| Crystal | Symmetry | Case | Functional | Remark | Result |
|---|---|---|---|---|---|
| hexagonal Ni₃N(0001) on a scheelite CaWO₄(001) substrate, fit 2 | - | - | ML-r2SCAN+rVV10 with HSE06 band edges | this method failed a lab check | electron barrier 1.2 eV |
| amorphous Al42As34Y24 oxide | - | - | ML-r²SCAN | a learned potential made the glass | estimated gap with tail states 3.9 eV |
| scandium zinc germanide ScZn₄Ge₂ | Pnma | - | ML-GGA-PBEsol | - | bulk modulus 85 GPa |
| Ce(111)/MgAl₂O₄(001) | - | - | ML-r2SCAN+rVV10 with HSE06 band edges | - | electron barrier 2.0 eV |
| aluminum ruthenium vanadium oxide AlRuVO₅ | P2/c | - | ML-r2SCAN+U | - | hole mass 2.9 m_e |
| NiS₂O₆ | R3 | - | ML-r2SCAN+U and HSE06 | - | electronic permittivity 2.7 |
| zirconium tantalum aluminum carbide Zr₂TaAlC₂ | C2 | - | ML-r²SCAN | - | plasma frequency 3.2 eV |
| Sc4HfAl5 | P4/mmm | - | ML-r²SCAN | - | shear modulus 48 GPa |
| a-Ga₄Ge₂₇Te₆₉ | - | - | an ML model of a learned potential | - | density 5.3 g/cm³ |
| rhodium vanadium oxide RhVO₄ | P2₁2₁2 | (001) surface, from the bulk band edges | ML-r²SCAN | - | ionization energy 6.6 eV |
| SiRhAl₂ | Fm3̄m | (110) surface | an ML model of the study of adsorption in HSE06+D4 (starting from r2SCAN's structures) | - | adsorption energy of S by HSE06+D4 -1.7 eV |
| HfI₂Br₂ | P2/c | - | ML-r2SCAN+rVV10 | - | hole mass 1.6 m_e |
| CaVSb₂O₈ | Cmmm | - | ML-r2SCAN+U | without LO-TO splitting | top optical phonon 786 cm-1 |
| P63mc InN(11-20) on F-43m VFeSb(110) | - | - | ML-r2SCAN+rVV10 with HSE06 band edges | - | valence offset (film less substrate) -0.7 eV |
| Ho4Sc4Si5Sb | I-4 | - | ML-r²SCAN | - | shear modulus 52 GPa |
| hexagonal V₂AlC(0001) on a tetragonal AlInAs₂(112) [zincblende (110)] substrate | - | - | ML-r2SCAN+rVV10 with HSE06 band edges | this method failed a lab check | electron barrier 0.3 eV |
| cubic SrZrO₃(100) covered by cubic Mg₂Ge(111) | - | - | ML-r2SCAN+rVV10 with HSE06 band edges | - | valence offset (film less substrate) 3.9 eV |
| Pr₂O₂(SO₄) | C2/c | (201̄) surface, from the bulk band edges | ML-r²SCAN | 4f levels left out | ionization energy 6.7 eV |
| BeCu28Hg3O48 | P1 | - | ML-r²SCAN | - | mean linear thermal expansion at 300 K 8 ppm/K |
| Ru₂P₂Se | Pnma | - | ML-r2SCAN+rVV10 | - | energy of formation -0.5 eV/atom |
| PWTc2 | Fm-3m | - | ML-r²SCAN | - | estimated band gap 0.0 eV |
| Ag2In2Se3S | C2 | - | ML-r2SCANh | - | static permittivity 10 |
| EuSi2 on CdZnTe2(001) | - | - | ML-r²SCAN | - | interface energy -0.5 J/m² |
| VZn₃/3C-SiC(001) | - | - | ML-r2SCAN with HSE06 band edges | this method failed a lab check | electron barrier 0.4 eV |
| TmBi₂O₄Br | P4/mmm | - | ML-r2SCAN+U | - | mean electron mass 0.27 m_e |
| tetragonal CuGaS₂(101) covered by orthorhombic Sb₂S₃(100) | - | - | ML-r2SCAN+rVV10 with HSE06 band edges | - | valence offset (film less substrate) -0.6 eV |
| intermetallic Ba₃La₇Al₂Zn₂ | P3̄1m | - | ML-r²SCAN | - | estimated band gap 0.0 eV |
| In₀.₄₃₇₅Al₀.₅₆₂₅As₀.₇₅P₀.₂₅/InₓAl₁₋ₓP (x = 0.375) heterojunction on a (001) GaAs substrate | - | - | ML-HSE06 with spin–orbit coupling | this method failed a lab check | electron barrier from the first layer into the second -0.2 eV |
| FeCoCu₂PdPt | R3m | - | ML-r²SCAN | - | phonon-limited resistivity at 300 K 5 μΩ cm |
| NiSi/α-Ga₂O₃(0001) | - | - | ML-r²SCAN | - | interface energy -0.4 J/m² |
| trigonal ZrTe₂(0001) on a chalcopyrite CuInTe₂(001) substrate, fit 3 | - | - | ML-r2SCAN+rVV10 | this method failed a lab check | work of separation 0.2 J/m² |
| Mg₃Al₂Si₃O₁₂ | Ia3̄d | B_Si center | ML-HSE | further charges may be stable | transition level above valence band (0/-1) 1.4 eV |